Estimated by a model fitted to DFT

{"formula": "orthorhombic SrCO3(101)/rhombohedral Ga2O3(01-12) junction", "xc": "estimated r2SCAN+rVV10", "ideal work of separation (W_sep) [J/m^2]": 1.06}
{"formula": "R-3m NaInS2(10-11) on I41/amd TiO2(101)", "xc": "estimated r2SCAN+rVV10", "ideal work of separation (W_sep) [J/m^2]": 0.42}
{"formula": "orthorhombic BaAg2(011)/hexagonal MoC(11-20) junction", "xc": "estimated r2SCAN+rVV10", "ideal work of separation (W_sep) [J/m^2]": 1.6}
{"formula": "orthorhombic Zr3AlN(021)/tetragonal Nd2O2Te(103) junction", "xc": "estimated r2SCAN+rVV10", "remark": "this method failed a lab check: work of separation", "ideal work of separation (W_sep) [J/m^2]": 1.6}
{"formula": "C15 PrPt2(111)/tetragonal TiAlN2(001) [rock salt (100)] junction", "xc": "estimated r2SCAN+rVV10", "ideal work of separation (W_sep) [J/m^2]": 2.22}
{"formula": "TiAl3-type NbGa3(101)/cubic K2Pt(111) junction", "xc": "estimated r2SCAN+rVV10", "remark": "this method failed a lab check: work of separation", "ideal work of separation (W_sep) [J/m^2]": 1.52}
{"formula": "orthorhombic GeSe(100)/cubic Mg2Si(110) junction", "xc": "estimated r2SCAN+rVV10", "ideal work of separation (W_sep) [J/m^2]": 0.86}
{"formula": "P4/mmm TiAlN2(110) [rock salt (100)] on Fm-3m TiC(100)", "xc": "estimated r2SCAN+rVV10", "ideal work of separation (W_sep) [J/m^2]": 4.34}
{"formula": "hexagonal MgB2(0001)/CsCl-type ErMg(110) junction", "xc": "estimated r2SCAN+rVV10", "ideal work of separation (W_sep) [J/m^2]": 4.37}
{"formula": "orthorhombic BaAg2(011)/cubic CdS(110) junction", "xc": "estimated r2SCAN+rVV10", "remark": "this method failed a lab check: work of separation", "ideal work of separation (W_sep) [J/m^2]": 1.07}
{"formula": "tetragonal Sn(100)/tetragonal AuI(001) junction", "xc": "estimated r2SCAN+rVV10", "remark": "this method failed a lab check: work of separation", "ideal work of separation (W_sep) [J/m^2]": 0.29}
{"formula": "P63/mmc Dy(10-10) on Pm-3m PrHg(111)", "xc": "estimated r2SCAN+rVV10", "ideal work of separation (W_sep) [J/m^2]": 2.18}
{"formula": "Cu3Au-type NbIr3(100)/cubic BaMoO3(100) junction", "xc": "estimated r2SCAN+rVV10", "ideal work of separation (W_sep) [J/m^2]": 4.12}
{"formula": "cubic Pd3Sn(100)/trigonal Ni2In3(01-11) junction", "xc": "estimated r2SCAN+rVV10", "ideal work of separation (W_sep) [J/m^2]": 2.93}
{"formula": "P-62m Yb3Si5(10-11) on Fm-3m ErAs(100)", "xc": "estimated r2SCAN+rVV10", "ideal work of separation (W_sep) [J/m^2]": 1.24}
{"formula": "C49 HfGe2(010)/antiferroelectric PbZrO3(001) junction", "xc": "estimated r2SCAN+rVV10", "remark": "this method failed a lab check: work of separation", "ideal work of separation (W_sep) [J/m^2]": 1.49}